Formula	Space group	Case	Functional	Remark	Result
Ba$_{2}$CuUO$_{6}$(110) surface	#87	-	ML-r²SCAN+U	-	γ$_{surf}$ 0.86 J/m^2
monolayer HfSe2 on TiS2	-	-	ML-r²SCAN+rVV10 with HSE06 band edges	this method failed a lab check	n-type Schottky barrier height 1.03 eV
RbEuPO4	Pnma	-	ML-r2SCAN meta-GGA	-	shear elastic modulus 28.3 GPa
AgGa2AsSe2	I-4m2	N on Se's site	ML-DD-RSH-CAM	further charges may be stable	acceptor level (0/−) above E$_{v}$ 0.41 eV
Zn$_{3}$InN$_{3}$	#139	-	ML-r2SCAN meta-GGA	-	shear elastic modulus 60 GPa
FeB(001) [Pnma]/BaAu$_{2}$P$_{4}$(001) [Fddd]	-	-	ML-r²SCAN+rVV10	this method failed a lab check	interfacial work of separation 2.25 J/m^2
amorphous Co61Fe29Ti10	-	-	ML-r2SCAN meta-GGA	a learned potential made the glass; the modulus is about 15% above a fully relaxed glass's	Young's modulus E 155 GPa
In$_{4}$SiP$_{3}$Rh$_{8}$	#123	-	ML-r²SCAN, quasi-harmonic to first order	-	average linear CTE at 300 K (r2SCAN) 11.9 ppm/K
Sn$_{3}$As$_{8}$	#199	-	ML-r2SCAN meta-GGA	-	E$_{form}$ 0.03 eV per atom
YZn$_{2}$	#74	-	ML-DFT (PBEsol)	-	room-temperature resistivity 34.6 μΩ-cm
BeAlBiTe	#160	-	ML-HSE06 + SOC	-	m$_{e}$* 0.276 m_e
Li$_{3}$(SO$_{4}$)F	#40	-	ML-r2SCAN meta-GGA	-	ε$_{s}$ 4.91